These calculated values have been blurred a little, so none is exact

m-hafnium oxide, lanthanum-copper pair (La_Hf–Cu_i); approximate hybrid DFT (HSE06); transition level ε(0/2−) measured from the VBM 5.33 eV
α-alumina (R-3c), magnesium-nitrogen pair (Mg_Al–N_O); approximate hybrid DFT (HSE06); transition level ε(0/−) measured from the VBM 1.94 eV
wurtzite AlN (P63mc), Be on Al's site next to Zn on Al's site; approximate hybrid DFT (HSE06); transition level ε(0/−) measured from the VBM 0.77 eV